The (101) surface of NbGeSb in P4/nmm was studied in ML-DFT (r2SCAN), where its surface energy equals 1.41 J/m².
Ga2TiO5(010) surface in Cmcm, no. 63 (from the bulk band edges) was studied in ML-DFT (r2SCAN), where its ionization potential equals 8.04 eV.
Within ML-DFT (r2SCAN), the (012) surface of TiO(SeO4) in Pnma, no. 62 (from the bulk band edges) is found to have an ionization potential of 8.99 eV.
amorphous Fe43In19B29Nb9 was studied in ML-DFT (r2SCAN) (remark: a learned potential made the glass), where its formation energy equals 0.11 eV/atom.
Cu on Tb's site in Tb3CuSnS7 in P63 was studied in ML-hybrid DFT (HSE06) (remark: further charges may be stable; 4f levels left out), where its transition level above valence band (0/-1) equals 0.39 eV.
Within ML-r²SCAN with HSE06's shift, non-crystalline Bi33Te29Se38 (at.%) (remark: a learned potential made the glass; this method failed a lab check) is found to have an estimated Tauc gap of 1.07 eV.
Y5V2O12 in C2/m was studied in ML-r²SCAN+U, where its hole mass equals 7.7 m_e.
non-crystalline (Y2O3)0.329(BaO)0.286(TiO2)0.286(Al2O3)0.1 was studied in ML-r²SCAN with HSE06's shift (remark: a learned potential made the glass; this method failed a lab check), where its estimated Tauc gap equals 4.71 eV.
Within ML-DFT (r2SCAN), CeNi2Sn2(103) surface in P4/nmm, no. 129 is found to have a work function of 4.02 eV.
Within ML-r²SCAN+rVV10 with HSE06 band edges, C2/c Bi2Se3O10(110) on F-43m BP(110) is found to have a valence offset (film less substrate) of -2.52 eV.
La2Hg5Ga3 in Cmmm, no. 65 was studied in ML-DFT (r2SCAN), where its energy of formation equals -0.42 eV per atom.
Within ML-DFT (r2SCAN), La2Ni2Sb in P4/mbm is found to have a plasma frequency of 3.16 eV.